Estimates, from a fitted model

ML-estimated Debye temperature [kelvins]
EuMn13, 390
I4/mmm BaMn1.3Fe0.7As2, 260
SrAg2SnSe4, 160
TiPbSe2, 170
PrIr2B2, 270
Mg3Sb1.4925Bi0.4975S0.0025Te0.0075, 210
GeRh3, 340
P-3m1 Al2.9Ga0.1Pd2, 420
ScSiRh, 430
LiPd2Se2, 210
Cd(MnSn)6, 300
EuOs4As12, 330
SrIrPt3, 230
Cr2Co, 530
YCd12, 210
NdMo2Si2C, 420
Lu1.8O3Yb0.2, 390
B2CPd2Tb, 360
Ta0.94La0.06Fe1.23Te3, 180
Cs6CoBi4Cl21, 140
SrCu3Ru4O12, 500
B4.2W0.5N0.5, 890
Cmcm ScS3, 340
Pt3Ga2, 260